Estimated by a model fitted to DFT

{"compound": "tetragonal TaTe₄(100) on a monoclinic HfTe₃(001) substrate", "method": "surrogate r2SCAN+rVV10", "ideal work of separation (W_sep) [J m-2]": 0.3}
{"compound": "orthorhombic GeSe(100) on a hexagonal BaAgP(0001) substrate", "method": "surrogate r2SCAN+rVV10", "ideal work of separation (W_sep) [J m-2]": 0.68}